Estimates, from a fitted model

Table. ML-estimated second-order elastic constant C13 [GPa].
Fe0.74Al1.26O3 = 146
Cr5SiB2 = 120
Fe5SiCu2 (No. 140) = 112
F11Lu9 = 56
LiYCl4 = 19.4
Sc0.95Dy0.05BO3 = 107